# Approximate values from a learned model for known or invented materials

Calculations on the AlGaAs2(110)/HfRu interface with ML-r2SCAN meta-GGA yield an interface energy of 1.07 J m-2.

Calculations on the Si(110)/VIr3 interface, with Pt segregation with ML-r2SCAN meta-GGA yield an interface energy of -0.33 J m-2.

With ML-r2SCAN meta-GGA, we obtain for the Si(110)/Re interface, with Ti segregation an interface energy of 0.47 J m-2.

Calculations on the CdSe(0001)/PtSn2 interface with ML-r2SCAN meta-GGA yield an interface energy of 0.60 J m-2.

Calculations on the GaAs(100)/HfSn interface with ML-r2SCAN meta-GGA yield an interface energy of 0.25 J m-2.

With ML-r2SCAN meta-GGA, we obtain for the GaAs(110)/VH2 interface an interface energy of 1.24 J m-2.

With ML-r2SCAN meta-GGA, we obtain for ErAu on GaN(0001) an interface energy of 0.61 J m-2.

Calculations on Nb3Au on GaP(001) with ML-r2SCAN meta-GGA yield an interface energy of 0.31 J m-2.

With ML-r2SCAN meta-GGA, we obtain for the Cd2SeTe(001)/Mo3Os interface an interface energy of 1.39 J m-2.

Calculations on TaRu on AlGaSb2(001) with ML-r2SCAN meta-GGA yield an interface energy of 0.33 J m-2.

Calculations on the 3C-SiC(110)/Ni2B interface with ML-r2SCAN meta-GGA yield an interface energy of 2.01 J m-2.

With ML-r2SCAN meta-GGA, we obtain for the InAs(110)/VB interface an interface energy of 2.07 J m-2.

Calculations on the β-Ga2O3(100)/TaC interface with ML-r2SCAN meta-GGA yield an interface energy of 0.50 J m-2.

Calculations on Sc5Si3 on ZnS(001) with ML-r2SCAN meta-GGA yield an interface energy of -0.89 J m-2.

Calculations on the Ga2AsSb(001)/Sc interface with ML-r2SCAN meta-GGA yield an interface energy of -2.91 J m-2.

With ML-r2SCAN meta-GGA, we obtain for the ZnO(000-1)/Ti5Si3 interface an interface energy of -2.13 J m-2.

With ML-r2SCAN meta-GGA, we obtain for the InGaP2(110)/Cr3Ge interface an interface energy of 1.55 J m-2.

Calculations on PdSn on c-BN(001) with ML-r2SCAN meta-GGA yield an interface energy of 5.04 J m-2.

With ML-r2SCAN meta-GGA, we obtain for the CdZnTe2(110)/Hf5Si3 interface an interface energy of 0.80 J m-2.

With ML-r2SCAN meta-GGA, we obtain for the Ga2AsSb(110)/Au interface an interface energy of 0.36 J m-2.

Calculations on the ZnO(10-10)/CrB2 interface with ML-r2SCAN meta-GGA yield an interface energy of 1.91 J m-2.

With ML-r2SCAN meta-GGA, we obtain for the BeTe(110)/ScSn2 interface an interface energy of -0.03 J m-2.

With ML-r2SCAN meta-GGA, we obtain for NbPt2 on AlAs(001) an interface energy of 0.81 J m-2.

With ML-r2SCAN meta-GGA, we obtain for the InP(100)/TiCu interface an interface energy of -0.76 J m-2.

Calculations on the In2AsP(001)/RhSi interface with ML-r2SCAN meta-GGA yield an interface energy of 1.16 J m-2.

With ML-r2SCAN meta-GGA, we obtain for the AlGaN2(10-10)/ScZn interface an interface energy of -1.13 J m-2.

With ML-r2SCAN meta-GGA, we obtain for the GaN(0001)/YPb3 interface an interface energy of 0.57 J m-2.

With ML-r2SCAN meta-GGA, we obtain for the GaN(0001)/YAu interface an interface energy of 0.63 J m-2.

With ML-r2SCAN meta-GGA, we obtain for the ZnO(0001)/HfSn interface an interface energy of -3.23 J m-2.

Calculations on the Ga2AsSb(110)/PdSn interface with ML-r2SCAN meta-GGA yield an interface energy of 0.60 J m-2.

Calculations on the InGaAs2(110)/Mo3Ge interface with ML-r2SCAN meta-GGA yield an interface energy of 1.42 J m-2.

Calculations on Fe3Ge on AlGaN2(0001) with ML-r2SCAN meta-GGA yield an interface energy of 2.49 J m-2.